# Approximate values from a learned model for known or invented materials (not calculations)

| Formula | Symmetry | System | Method | Remark | Result |
|---|---|---|---|---|---|
| V(110)/N-ended Ta<sub>2</sub>N(11−21) stack | - | - | ML-r2SCAN+rVV10 | this method failed a lab check | ideal work of separation 4.61 J/m2 |
| Sc<sub>8</sub>Mg<sub>4</sub>HfTe<sub>6</sub>Se<sub>12</sub> | P-1 | - | ML-r2SCAN | - | κ<sub>L</sub> (avg., isotopically pure, 300 K, r2SCAN-BTE) 2.71 W/(m·K) |
| amorphous Al50Si43B7 oxide | - | - | ML-r2SCAN with HSE06's shift | a learned potential made the glass; this method failed a lab check | estimated E<sub>Tauc</sub> 6.34 eV |
| BeSiSb<sub>2</sub> | I-42d | antimony vacancy | ML-HSE06 | further charges may be stable | acceptor ionization energy (0/1-) 0.54 eV |